Estimates, from a fitted model

Columns: ML-estimated formation enthalpy [eV/atom]; ML-estimated bulk modulus [GPa]; ML-estimated Vickers hardness [GPa]; ML-estimated atomic volume [Å³ per atom]
Cs2W2O7 (P2_1/c) is -2.31 39.1 3.13 17.33
Br2O5 is 0.03 17.1 1.58 15.94
In1.75Ga0.25S3 is -0.78 56 2.66 23.0
RbIr5 is 0.04 174 4.29 18.04
CoBi is 0.10 107 3.86 18.64
Co0.85GdMg0.15O2.968 is -2.68 180 11.1 10.81
Cd2PHS5 (P2_1/c) is -0.52 28.9 1.85 21.0
ZrPt8 is -0.49 259 2.40 15.48
Cu2Ge3Te5 is -0.13 35.9 2.10 27.2
HgH is 0.18 20.7 0.72 16.08
CsAgSe2 is -0.66 16.0 0.74 32.4
TmMg2 is -0.10 48.1 2.05 25.3
RhSi3 is -0.15 135 9.3 14.54
RuIr0.08S1.88 is -0.66 188 16.6 14.80
Cs3Sb0.62Bi1.38Cl9 (P321) is -1.60 14.0 0.68 33.6
Li0.7Co0.9Cd0.1O2 is -1.53 123 6.9 9.61